We used a machine-learned model to estimate what the named method would give for every value below; these are not calculations or measurements. Some random noise has been added.

For a system consisting of substitutional Al at the ReSi (relaxed from COD 4124670)/Si(111) interface (remark: an idealized interface), the surrogate DFT (r2SCAN) minimum segregation energy (interface minus semiconductor interior, at the most favourable site) is about -1.4 eV.
Here the dopant segregation energy (best interface site relative to the semiconductor interior, negative if the interface is preferred) for In at a site normally held by Si at the interface that SiGe(110) forms with Nb3Rh (remark: an idealized interface) is given by surrogate DFT (r2SCAN) as -1.75 eV.
As for the Al-on-Si substitution at the interface that Si(110) forms with Mg (remark: an idealized interface), the segregation energy (energy change on moving the dopant from inside the semiconductor to its most stable interface site) with surrogate DFT (r2SCAN) comes out at about -1.1 eV.
Entry for substitutional As on the Ge site located at the Ge(100)/Lu3Si5 (AlB2 type with ordered vacancies) boundary (remark: an idealized interface): surrogate DFT (r2SCAN) interface segregation energy = about -1.8 eV.
According to surrogate DFT (r2SCAN), the segregation energy (dopant energy at the best interface site minus that inside the semiconductor) for a single Se atom replacing Si at the buried interface of Ni3B-covered Si(110) (remark: an idealized interface) equals -2.0 eV.
Evaluating the interface segregation energy for a single Al atom replacing Si at the interface between Nb3Rh (relaxed from COD 1538197) and Si(110) (remark: an idealized interface) with surrogate DFT (r2SCAN) gives about -1.2 eV.
This section concerns interstitial Sc at an interface site in the ZrN0.19O1.71/SiGe3(001) stack (remark: an idealized interface; a learned potential made the glass), whose segregation energy (negative when the best interface site is more stable than a site inside the semiconductor) in surrogate DFT (r2SCAN) is about -4.3 eV.
In the case of one Bi atom in place of a host Si atom at the plane of contact between Gd3Si5 and Si(110) (remark: an idealized interface), the segregation energy per atom (most stable interface position minus a position inside the semiconductor) from surrogate DFT (r2SCAN) is about -1.6 eV.
For one Zn atom in an interstitial position at the buried interface of BaSi-covered Si(100) (remark: an idealized interface), the segregation energy (dopant energy at the best interface site minus that inside the semiconductor) expected from surrogate DFT (r2SCAN) is about -1.89 eV.
The surrogate DFT (r2SCAN) data give the segregation energy (final minus initial energy as the dopant leaves the semiconductor interior for the best interface site) for the Sc3RuC4/Si(110) interface with an interstitial Pd atom (remark: an idealized interface) as -2.50 eV.
The predicted energy of segregation (dopant at the optimal interface site minus dopant in the semiconductor) for a single Cl interstitial at the interface of Sc0.9Hf0.1O1.55 on Si(100) (remark: an idealized interface; a learned potential made the glass), using surrogate DFT (r2SCAN), is about -6.3 eV.
Within the surrogate DFT (r2SCAN) approximation, the interfacial segregation energy (energy at the preferred interface site, taking the semiconductor interior as zero) for interstitial Ta at the plane of contact between Ir and Si(110) (remark: an idealized interface) takes the value -2.78 eV.
The entry for Cu at an interstitial site at the interface of TiCu2Al on SiGe(110) (remark: an idealized interface) records the surrogate DFT (r2SCAN) best-site segregation energy (interface minus semiconductor interior) as -1.7 eV.
